Note: every value here is a machine-learned estimate of the named method's result; none was calculated or measured. Some random noise has been added.

The predicted association energy (energy released on pairing, with all species neutral) for SiGe, ordered as zinc blende (the real alloy is random) containing one Hf atom in place of a host Si atom and Sr on the Si sublattice as nearest neighbours, using estimated HSE06, is about 1.05 eV.
Method: estimated HSE06; property: binding energy (energy released when two neutral defects form a neutral pair); structure: silicon containing substitutional Sb and Sb on the Si sublattice as nearest neighbours; value: 0.1 eV.
When SiGe (F-43m) containing one Hf atom in an interstitial position and the Ga_Ge substitutional defect as nearest neighbours is treated with estimated HSE06, the pair dissociation energy (energy needed to split the neutral pair into isolated neutral defects) is about 1.48 eV.
In estimated HSE06, the pair binding strength (energy by which the neutral pair lies below its separate neutral constituents) associated with the 1NN complex of Ru at an interstitial site with one S atom in place of a host Ge atom in Ge (Fd-3m) is about 1.3 eV.
With exchange and correlation described by estimated HSE06, the cumulative binding energy for the vacancy-centred Te2NV cluster in germanium (remark: all defects neutral) is 6.6 eV.
The estimated HSE06 value of the complex binding energy (sum of the two neutral formation energies minus that of the neutral pair) for Ti at a site normally held by Si and interstitial Au side by side in Si is about 3.0 eV.
Next is Si containing an interstitial Ag atom attached to a dopant-vacancy complex of composition Ge2V, where estimated HSE06 puts the interstitial binding energy (relative to the existing neutral cluster and a distant neutral interstitial, positive if bound) at 4.35 eV.
If you need the binding energy for Y on the Ge sublattice paired with the Al_Ge substitutional defect at nearest-neighbour distance in germanium (remark: all defects neutral), estimated HSE06 gives about 0.57 eV.
As for the NSiV complex in Ge (Fd-3m), the total binding energy (fully separated minus clustered, neutral charge states throughout) with estimated HSE06 comes out at about 1.5 eV.
What does estimated HSE06 give for the neutral-interstitial binding energy of a monovacancy with four As substituted in its first shell in Si after capturing an extra Pt atom between lattice sites? 2.2 eV.
If estimated HSE06 is used for Fe at an interstitial site attached to a vacant site bordered by two Sb in substitutional positions in germanium, the resulting trapping energy (energy released when the neutral cluster binds one more neutral interstitial) is about 3.1 eV.
With exchange and correlation described by estimated HSE06, the binding energy for Ge containing Na at a site normally held by Ge and the Hf-on-Ge substitution as nearest neighbours (remark: all defects neutral) is about 2.2 eV.
Estimated binding energy (energy released when two neutral defects form a neutral pair) for the S interstitial paired with In occupying one Si site at nearest-neighbour distance in silicon (estimated HSE06): about 0.7 eV.
The neutral-interstitial binding energy that estimated HSE06 assigns to the complex formed when an extra H atom between lattice sites joins a vacancy whose nearest neighbours include one N in germanium is 2.54 eV.
Based on estimated HSE06, the neutral complex binding energy for an extra Al atom between lattice sites in the first coordination shell of an extra W atom between lattice sites in Si is estimated at 0.9 eV.
For a system consisting of a dopant-vacancy complex of composition Bi4V in Ge (Fd-3m) after capturing the Cr_i defect, the estimated HSE06 neutral-interstitial binding energy is 1.03 eV.
